Estimated by a model fitted to DFT

At the estimated DFT-HSE06 level, the Ta–Li complex (Ta(Al)–Li(Al)) in w-AlN shows a binding energy ((Li(Al)–Ta(Al)) (q = +1) formed from Li(Al) (q = -1) + Ta(Al) (q = +2), positive means attraction) of 1.43 eV.
According to estimated DFT-HSE06, K on C's site next to interstitial H in 4H-SiC (P63mc) has a binding energy ((K(C)–Hᵢ) (q = 0) formed from K(C) (q = -1) + Hᵢ (q = +1), positive means attraction) of 2.5 eV.
According to surrogate DFT-HSE06, Si on O's site next to Ta on Zr's site in HfZrO4 (Pc) (an ordered alloy) (remark: shallow levels aren't counted) has a (+1/+3) transition level above the valence band of 2.78 eV.
According to ML-DFT-HSE06, the Si–P complex (Si(Hf)–P(Hf)) in ferroelectric orthorhombic HfO₂ (remark: shallow levels aren't counted) has a (+2/+3) triple donor level above the valence band of 0.39 eV.
According to estimated DFT-r2SCAN, diffusion of O-site C via O vacancies in O₂Zr (P4₂/nmc) (tetragonal, q=0) has a migration barrier of 1.44 eV.
According to ML-estimated DFT-HSE06, the N–F complex (Nᵢ–F(O)) in hexagonal La₂O₃ (remark: shallow levels aren't counted) has a (-1/0) acceptor level above the valence band of 4.75 eV.
According to ML-predicted DFT-HSE06, the W–W complex (W(Ga)–W(Ga)) in CuAu-I ordered As₂GaIn (an ordered alloy) (remark: shallow levels aren't counted) has a (+1/+2) double donor level above the valence band of 0.61 eV.
At the ML-predicted DFT-HSE06 level, S on O's site next to Te on O's site in α-Al2O3 (R-3c) (remark: shallow levels aren't counted) shows a (+2/+3) triple donor level below the conduction band of 6.94 eV.
At the ML-estimated DFT-r2SCAN level, Ptᵢ migration in MgO (Fm3̄m) (rock-salt, q=+2) shows a migration barrier of 1.37 eV.
At the surrogate DFT-HSE06 level, Ta on Cd's site next to interstitial Cd in zinc-blende CdTe (F-43m) (remark: shallow levels aren't counted) shows a (+1/+3) transition level below the conduction band of 0.45 eV.
At the ML-estimated DFT-r2SCAN level, Cuᵢ migration in C (Fd3̄m) (diamond-cubic, q=-1) shows a migration barrier of 1.61 eV.
According to ML-estimated DFT-r2SCAN, In migration by the vacancy mechanism in Ag (Fm-3m) (fcc, on Ag's site, paired with a vacancy of Ag) has a migration barrier of 0.67 eV.
At the ML-DFT-HSE06 level, the K–Ca complex (Kᵢ–Ca(Ga)) in wurtzite GaN (remark: shallow levels aren't counted) shows a (0/+1) donor level below the conduction band of 2.99 eV.
According to ML-DFT-HSE06, the Mn–La complex (Mn(Si)–La(Hf)) in zircon-type HfO₄Si has a binding energy ((La(Hf)–Mn(Si)) (q = -3) formed from La(Hf) (q = -1) + Mn(Si) (q = -2), positive means attraction) of -0.53 eV.
At the surrogate DFT-HSE06 level, Na on Ge's site next to a vacancy of Ge in alpha-quartz GeO2 (P3121) (remark: shallow levels aren't counted) shows a (0/+1) donor level above the valence band of 1.72 eV.
At the ML-estimated DFT-HSE06 level, the Ge–Be complex (Ge(Ti)–Be(Ti)) in rutile O₂Ti (P4₂/mnm) shows a binding energy (neutral defects, positive means attraction) of 0.17 eV.